Estimated by a model fitted to DFT

{"formula": "Pm-3m TbZn(110) on Pm-3n Nb3Te(100)", "xc": "surrogate r2SCAN+rVV10", "work of separation per unit area [J m-2]": 2.96}
{"formula": "cubic Fe(110) on top of trigonal CdAs2O6(10-11)", "xc": "surrogate r2SCAN+rVV10", "remark": "this method failed a lab check: work of separation", "work of separation per unit area [J m-2]": 2.68}
{"formula": "cubic HfN(100) on top of hexagonal Dy(10-10)", "xc": "surrogate r2SCAN+rVV10", "work of separation per unit area [J m-2]": 2.29}
{"formula": "tetragonal TaMoN(001) on top of orthorhombic IrSi(101)", "xc": "surrogate r2SCAN+rVV10", "work of separation per unit area [J m-2]": 1.8}
{"formula": "antifluorite Rh2P(110) on top of tetragonal TaTe4(110)", "xc": "surrogate r2SCAN+rVV10", "work of separation per unit area [J m-2]": 1.35}
{"formula": "rhombohedral Ni3C(01-12) on top of hexagonal C(0001)", "xc": "surrogate r2SCAN+rVV10", "work of separation per unit area [J m-2]": 1.08}
{"formula": "rhombohedral NaInSe2(10-14) on top of tetragonal CdSnAs2(110)", "xc": "surrogate r2SCAN+rVV10", "work of separation per unit area [J m-2]": 0.55}
{"formula": "fcc Al(100) on top of orthorhombic BiInO3(100)", "xc": "surrogate r2SCAN+rVV10", "remark": "this method failed a lab check: work of separation", "work of separation per unit area [J m-2]": 2.08}
{"formula": "Fm-3m NbC(100) on Pm-3m ScPd3(100)", "xc": "surrogate r2SCAN+rVV10", "work of separation per unit area [J m-2]": 2.47}
{"formula": "rhombohedral LaAlO3(10-14) on top of wolframite InNbO4(110)", "xc": "surrogate r2SCAN+rVV10", "work of separation per unit area [J m-2]": 2.1}
{"formula": "R-3m B6P(0001) on P63mc AlN(10-10)", "xc": "surrogate r2SCAN+rVV10", "work of separation per unit area [J m-2]": 3.57}
{"formula": "Ta-terminated aluminium diboride-structured TaB2(0001) with a V(110) overlayer", "xc": "surrogate r2SCAN+rVV10", "remark": "this method has passed no lab check, and failed one on pairs that react", "interface separation energy [J m-2]": 5.51}
{"formula": "tetragonal MoSi2(001) on top of orthorhombic BaAg2(011)", "xc": "surrogate r2SCAN+rVV10", "work of separation per unit area [J m-2]": 1.75}
{"formula": "β-Ta2N(10-10) on top of WC-type ZrTe(10-11)", "xc": "surrogate r2SCAN+rVV10", "work of separation per unit area [J m-2]": 3.36}
{"formula": "Fm-3m ZrN(100) on Pnma Ca2Sn(100)", "xc": "surrogate r2SCAN+rVV10", "remark": "this method failed a lab check: work of separation", "work of separation per unit area [J m-2]": 1.06}
{"formula": "tetragonal ZrSiSe(001) on top of tetragonal BaSrTi2O6(110) [perovskite (100)]", "xc": "surrogate r2SCAN+rVV10", "remark": "this method failed a lab check: work of separation", "work of separation per unit area [J m-2]": 0.53}
{"formula": "tetragonal Ba4Sb2O(001) on top of cubic C(110)", "xc": "surrogate r2SCAN+rVV10", "work of separation per unit area [J m-2]": 1}
{"formula": "hexagonal LaSeF(0001) on top of trigonal CaZn2As2(0001)", "xc": "surrogate r2SCAN+rVV10", "work of separation per unit area [J m-2]": 0.6}
{"formula": "hexagonal LiO(0001) on top of rhombohedral MgPSe3(0001)", "xc": "surrogate r2SCAN+rVV10", "work of separation per unit area [J m-2]": 0.34}
{"formula": "Pm-3m FeNi3(110) on Pm-3n W(100)", "xc": "surrogate r2SCAN+rVV10", "work of separation per unit area [J m-2]": 5.38}
{"formula": "bcc V(100) on top of hexagonal SrAs(10-10)", "xc": "surrogate r2SCAN+rVV10", "remark": "this method failed a lab check: work of separation", "work of separation per unit area [J m-2]": 2.03}
{"formula": "I-43d Y2C3(110) on P4/mmm CoPt(101)", "xc": "surrogate r2SCAN+rVV10", "work of separation per unit area [J m-2]": 2.76}
{"formula": "orthorhombic Ni2Ge(001) on top of hexagonal GaN(11-20)", "xc": "surrogate r2SCAN+rVV10", "remark": "this method failed a lab check: work of separation", "work of separation per unit area [J m-2]": 2.14}
{"formula": "CsCl-type LiTl(110) on top of 413 MAX phase AlTi4N3(0001)", "xc": "surrogate r2SCAN+rVV10", "work of separation per unit area [J m-2]": 2.56}